# Approximate values from a learned model for known or invented materials (not simulated directly)

- Ac₅Sn₂P₂ (Cmce), neutral missing tin atom (VSn), Sn-rich conditions: ML-r2SCAN+rVV10 defect formation energy 2.9 eV